{"formula": "arsenic telluride (As₂Te₃)", "sg": "Pnn2", "case": "(100) surface", "xc": "ML-r²SCAN+rVV10", "ionization energy [eV]": 4.9}
{"formula": "Mo₂ThO₆", "sg": "Pnma", "case": "migration of the O vacancy, ion charge: 1, path: the easiest", "xc": "ML-r²SCAN+U on a learned potential's paths", "migration barrier [eV]": 0.7}